Machine-learning estimates, not calculations

estimated r2SCAN run on HfO2 (space group P21/c), Ag interstitial carrying total charge 0, monoclinic finished: migration enthalpy = 2.15 eV
ML-HSE06 run on 4H-SiC, F_Si-C_i complex finished: binding energy of the pair in charge state +1 = 4.45 eV